Output of a DFT surrogate for materials that may not exist (not calculations):

When Sc₅Ni₂Bi intermetallic (P4/mmm, #123) is calculated with ML-r2SCAN+rVV10, the free-carrier plasma frequency is 2.30 eV.